Surrogate-model predictions

ML-predicted r2SCAN predicts that the Li_Ni–V_Ni complex in fcc Ni has a kinetic barrier to long-range diffusion of 1.14 eV.

surrogate r2SCAN predicts that P migration by the vacancy mechanism in Ge in Fd-3m (diamond-cubic, on Ge's site, paired with a vacancy of Ge, charge +2) has a hopping barrier for long-range diffusion of 1.51 eV.

ML-predicted HSE06 predicts that Ta migration by the interstitial mechanism in WS2 in P63/mmc (bulk 2H, charge 0) has a rate-limiting migration barrier of 1.45 eV.

ML-estimated HSE06 predicts that substitutional C on the O sublattice diffusing with a O vacancy in charge state +2 in GeO2 (α-quartz) has a migration barrier of 2.9 eV.

ML-predicted r2SCAN gives vacancy-mediated In diffusion in Ag in Fm-3m (fcc, on Ag's site, paired with a vacancy of Ag) a kinetic barrier to long-range diffusion of 0.68 eV.

ML-estimated r2SCAN predicts that Fe_int in the +3 charge state in bixbyite Sc2O3 has an energy barrier for diffusion (excluding formation) of 1.51 eV.

ML-predicted r2SCAN predicts that H_int in charge state -1 in Ga2O3 (β-phase) has a migration barrier of 0.9 eV.

surrogate r2SCAN gives Bi atom at an interstitial site in charge state +5 in TiO2 in P42/mnm (rutile) a migration barrier of 1.75 eV.

surrogate r2SCAN predicts that vacancy-mediated Ba_Si (V_Si partner) in C54 TiSi2 has a diffusion barrier of 1.93 eV.

ML-predicted HSE06 gives diffusing C interstitials [-2] in wurtzite ZnO a migration barrier of 1.61 eV.

ML-predicted r2SCAN predicts that the Sb_Nb–V_Nb complex in bcc Nb has a long-range migration barrier of 1.1 eV.

ML-r2SCAN gives Re atom at an interstitial site in charge state +1 in AlN (wurtzite) a migration barrier of 2.15 eV.